ML-r²SCAN gives Ag3Ge (Pmmn, No. 59) a plasma energy ħω_p (r2SCAN) of 6.07 eV.